compound, symmetry, system, functional, remark, result
β-(Al0.125Ga0.875)2O3/β-Al0.25In0.5Ga1.25O3 interface on a (001) β-Al0.75Ga1.25O3 substrate, -, -, an ML model of a dielectric-dependent hybrid with spin–orbit coupling, this method failed a lab check, hole barrier from the first layer into the second -0.27 eV
KCuO, I41/acd, -, ML-DFT-r2SCAN, without LO-TO splitting, highest zone-center phonon frequency 626 cm-1
RuAl(110) bonded to zinc blende-type SiC(110), -, -, ML-r2SCAN+rVV10 with HSE06 band edges, -, electron barrier 0.68 eV
InNdSb2, "I-42d, No. 122", (312) surface plane, "ML-BEEF-vdW, on RPBE's structures", -, adsorption energy of H by BEEF-vdW 0.12 eV
Sc3Ti4, "Cmcm, No. 63", (010) surface plane, an ML model of the study of adsorption in HSE06+D4 (starting from r2SCAN's structures), -, adsorption energy of O by HSE06+D4 -3.75 eV
B3Cd2O10YZn2, "C2, No. 5", -, ML-HSE06+D3, -, predicted band gap 4.13 eV
Gd2Rb2STe3, "Pnma, No. 62", (010) surface plane, ML-r2SCAN+rVV10, -, surface energy 0.50 J/m2
BaCoLa3MgO8, "Amm2, No. 38", -, ML-r2SCAN+U, -, formation energy -3.15 eV/atom
GeH8O16Si3Sr4, "P1, No. 1", -, ML-DFT-r2SCAN, -, hole mass 11.3 m_e
MnSc2N2, I4/mmm, (110) surface, ML-DFT-r2SCAN, -, work function 3.13 eV
Ga2SbSr5, "I4/mcm, No. 140", -, ML-DFT-r2SCAN, -, shear modulus 18.3 GPa
GeIS, "P42/mmc, No. 131", -, ML-r2SCAN+rVV10, -, shear modulus 10.6 GPa
HIr3Sc, "Pm-3m, No. 221", -, ML-DFT-r2SCAN, -, predicted band gap 0.00 eV
SbH4Al(CO3)(OH)2, Pnma, -, ML-r2SCAN+rVV10, -, mean electron effective mass 1.37 m_e
Ga2O7Pd2, "P2/m, No. 10", "single Pd ↔ Ga site swap, charge: 0", ML-DFT-r2SCAN, -, energy to exchange two nearby atoms 1.05 eV
InRh2Zn, "Fm-3m, No. 225", "V_Zn^{0} center, Zn-rich", ML-DFT-PBEsol, -, formation energy 2.51 eV
In0.25Ga0.75As0.75Sb0.25/In0.3125Al0.6875As0.875P0.125 on InP(001), -, -, ML-HSE06 with spin–orbit coupling, this method failed a lab check, electron barrier from the first layer into the second 0.64 eV
"a-In–Ti–O–N (38.2 at.% In, 4.7 at.% Ti, 37.7 at.% O and 19.4 at.% N)", -, -, ML-r2SCAN+rVV10, a learned potential made the glass, Young's modulus 109 GPa
Fe7In8Pd5Zr, "C2/m, No. 12", -, ML-DFT-r2SCAN, -, bulk modulus 117 GPa
SrCaZn2F8, I-4, "(211) surface, from the bulk band edges", ML-r2SCAN+rVV10, -, ionization energy 8.65 eV
CrRu5Ta6, "Cmmm, No. 65", -, ML-DFT-r2SCAN, -, predicted band gap 0.00 eV
Br3FrRb2, "P-3m1, No. 164", -, ML-G0W0 with spin-orbit coupling, -, predicted band gap 6.85 eV
Ba0.5Pb0.5TiO3/SrTiO3 interface on a (001) PrScO3 substrate, -, -, an ML model of a dielectric-dependent hybrid with spin–orbit coupling, this method failed a lab check, hole barrier from the first layer into the second 0.47 eV
a-Al13.3Ti8.8Sc7.7Si7O63.2, -, -, ML-DFT-HSE06, a learned potential made the glass, predicted gap with tail states 4.54 eV